Machine-learning estimates, not calculations

## tantalum carbide (100) (Fm-3m)/ditantalum silicide (101) (I4/mcm) interface
ML-estimated r2SCAN+rVV10 results
work of separation: 3.36 J m⁻²